Estimated by a model fitted to DFT

Calculations on the face-centered cubic Pt(111)/cubic CdS(111)A interface with estimated r2SCAN+rVV10 (remark: this method failed a lab check: work of separation) yield a work per unit area to separate the interface into two free surfaces of 1.92 J m-2.